# Surrogate-model predictions for known or invented materials

Zn4Sb2Te3 in P-4m2, No. 115 by ML-r²SCAN+rVV10 → bulk elastic modulus 48.9 GPa
melt-quenched amorphous NbAlZrON (20.1 at.% Nb, 7.2 at.% Al, 5.6 at.% Zr, 57.1 at.% O and 10.1 at.% N) by ML-r²SCAN+rVV10 (remark: a learned potential made the glass) → density ρ 4.72 g/cm^3
SrCo2GeSe6 in P1, No. 1 by ML-HSE06 hybrid DFT → E_f -0.72 eV atom⁻¹
monolayer bismuth telluride/gold(111) by ML-r²SCAN+rVV10 with HSE06 band edges (remark: this method failed a lab check) → electron Schottky barrier -0.60 eV
DyCu4AsSe2S4 in Pc, No. 7 by ML-r2SCAN meta-GGA → electronic dielectric permittivity ε_el (r2SCAN meta-GGA) 11.0
Rb7Ho7ZrSe16 (rubidium holmium zirconium selenide) in P2_1/c, No. 14 by ML-r²SCAN and r²SCAN+rVV10 → optical dielectric constant 5.34
V4CAs2N in P-3m1, No. 164, neutral Va(N) center, N-rich by ML-r2SCAN meta-GGA → defect formation energy 2.59 eV
bilayer ClOI by ML-r²SCAN+rVV10 (remark: this method failed a lab check) → work of adhesion 0.264 J m-2
intermetallic Ni4Mg3Al in I4/mmm, No. 139 by ML-r2SCAN meta-GGA → predicted bandgap 0.00 eV
amorphous Si95Ca5 oxynitride with 32% N by ML-r²SCAN+rVV10 (remark: a learned potential made the glass) → formation energy relative to the pure elements -2.28 eV atom⁻¹
melt-quenched amorphous scandium silicon titanium oxide (Sc0.56Si0.34Ti0.1O1.72) by ML-HSE06 hybrid DFT (remark: a learned potential made the glass) → predicted E_g including tail states 4.78 eV
amorphous Zr67C33 oxide by ML-r²SCAN with HSE06's shift (remark: a learned potential made the glass; this method failed a lab check) → predicted optical band gap E_g from the Tauc plot 5.07 eV
Nb in Im-3m, No. 229, isolated Ag solute atom by ML-r2SCAN meta-GGA → ΔH_sol (elemental solute reference) 0.70 eV
(001) intermetallic Sc4Rh5Ga surface in P4/mmm, No. 123 by ML-r2SCAN meta-GGA → surface energy σ 1.91 J m-2
GeS2 in P3221 by ML-r²SCAN, quasi-harmonic to first order → mean linear thermal expansion coefficient at room temperature from r2SCAN 13.4 ×10⁻⁶ K⁻¹
(010) Si2TeSe6 surface in Pc, No. 7 by ML-r2SCAN meta-GGA → surface energy σ 0.10 J m-2
GeBPN4 in P-1, No. 2 by ML-r2SCAN meta-GGA → effective mass of a hole (m*_h) 1.60 m_e
intermetallic Ca3Ag4Ga2 in C2/m, No. 12 by ML-r2SCAN meta-GGA → elastic shear modulus 19.0 GPa
Ba2Co2PaO6 (barium cobalt protactinium oxide) in R-3m, No. 166 by ML-r²SCAN+U and HSE06 → static ε_r 19.5
BaGa(BO3)F2 in P-62c, No. 190, v(F) center by ML-HSE06 hybrid DFT (remark: further charges may be stable) → (0/−) charge transition level above the VBM 5.55 eV
GaSb0.875As0.125/Al0.25Ga0.75As0.9375P0.0625 heterojunction, pseudomorphic on InP(001) by ML-HSE06 with spin–orbit coupling (remark: this method failed a lab check) → valence band offset (first layer relative to the second layer) 0.73 eV
intermetallic SrAg2 in P6/mmm, No. 191 by ML-r2SCAN meta-GGA → predicted bandgap 0.00 eV
TaMnPPbO8 in P2, No. 3 by ML-r2SCAN meta-GGA → effective mass of a hole (m*_h) 4.1 m_e
tungsten/AlGaN2(0001) by ML-r²SCAN with HSE06 band edges (remark: this method failed a lab check) → electron Schottky barrier 1.56 eV
Mn3TiV2(PO4)6 in P1, No. 1 by ML-r²SCAN+U → effective mass of a hole (m*_h) 15.1 m_e
melt-quenched amorphous silicon calcium tantalum oxide (Si0.54Ca0.29Ta0.17O1.795) by ML-r²SCAN+rVV10 (remark: a learned potential made the glass) → density ρ 3.66 g/cm^3
monolayer gallium selenide/gold(100) by ML-r²SCAN+rVV10 with HSE06 band edges (remark: this method failed a lab check) → electron Schottky barrier 0.99 eV
P6_3/mmc indium monoselenide (0001) grown on R-3m RbDyO2(10-11), coincidence cell 3 by ML-r²SCAN+rVV10 (remark: this method failed a lab check) → interfacial work of separation 0.20 J m-2
amorphous Al62B22Si16 oxynitride with 46% N by ML-r²SCAN with HSE06's shift (remark: a learned potential made the glass; this method failed a lab check) → predicted optical band gap E_g from the Tauc plot 4.91 eV
BiMnF6 in P21/m by ML-r²SCAN+U (remark: without LO-TO splitting) → ω_max(Γ) 590 cm⁻¹
I4/mmm NbPd3(001)/I4_1/a zirconium germanate (001) interface by ML-r²SCAN+rVV10 with HSE06 band edges (remark: this method failed a lab check) → electron Schottky barrier 1.29 eV
VIr3/aluminum antimonide (001) by ML-r²SCAN with HSE06 band edges (remark: this method failed a lab check) → electron Schottky barrier 1.10 eV